A fitted model's guesses for possibly hypothetical materials

ML-r2SCAN with HSE06 band edges run on LaPd3/GaN (10-10) metal-semiconductor junction (remark: this method failed a lab check) finished: electron injection barrier = 1.10 eV
ML-r2SCAN with HSE06 band edges run on BaGe on Ga2AsP(001) (remark: this method failed a lab check) finished: electron injection barrier = 0.99 eV
ML-r2SCAN with HSE06 band edges run on VZn3/3C-SiC (100) metal-semiconductor junction (remark: this method failed a lab check) finished: electron injection barrier = 0.42 eV
ML-r2SCAN with HSE06 band edges run on MgEr/Si (100) metal-semiconductor junction, with interfacial C (remark: this method failed a lab check; 4f levels left out) finished: electron injection barrier = 0.15 eV
ML-r2SCAN with HSE06 band edges run on Hf2Pd/O-terminated diamond (110) metal-semiconductor junction (remark: this method failed a lab check) finished: electron injection barrier = 2.96 eV
ML-r2SCAN with HSE06 band edges run on NiAs2/H-terminated diamond (111) metal-semiconductor junction (remark: this method failed a lab check) finished: electron injection barrier = 4.86 eV
ML-r2SCAN with HSE06 band edges run on Nb3Te on AlGaSb2(110) (remark: this method failed a lab check) finished: electron injection barrier = 0.49 eV
ML-r2SCAN with HSE06 band edges run on HfSn/Si (100) metal-semiconductor junction (remark: this method failed a lab check) finished: electron injection barrier = 0.29 eV